Calculated results with some random noise added

| compound | space group | system | method | pair binding energy (energy cost of separating the pair) for Ca_Hf[2-] + F_O[1+] ⇌ (Ca_Hf–F_O)[1-] [eV] |
|---|---|---|---|---|
| monoclinic HfO2 | P21/c | Ca on Hf's site next to F on O's site | approximate HSE06 | 1.23 |